Co7Zr2Ba2P5 (space group C2/m, no. 12) by ML-DFT (r2SCAN) -> imaginary dielectric function ε_2 (interband only) at 3 eV 10.5
Mg4Te3S (space group Pmm2) by ML-r²SCAN+rVV10 and PBEsol+U -> magnitude of d_h 0.21 pC/N